Machine-learning estimates, not calculations

We ran ML-estimated r2SCAN+rVV10 on Zr5Al3C(0001) [P63/mcm] grown on Cs2Se3(110) [Cmc21] (remark: this method failed a lab check: work of separation) and found that its work of interfacial separation is 2.2 J m⁻².
We ran ML-estimated r2SCAN+rVV10 on Pt2Ge(10-11) [P-62m] grown on Nb2Se(001) [C2/m] and found that its work of interfacial separation is 1.8 J m⁻².
When Sn(101) [I41/amd] grown on ScNi2(100) [Fd-3m] is calculated with ML-estimated r2SCAN+rVV10, the work of interfacial separation is 2.9 J m⁻².
We ran ML-estimated r2SCAN+rVV10 on Y(0001) on YAlO3(001) (orthorhombic perovskite structure) (remark: this method failed a lab check: a work of adhesion's change between two substrates) and found that its work of separation (WoS) is 2.1 J m⁻².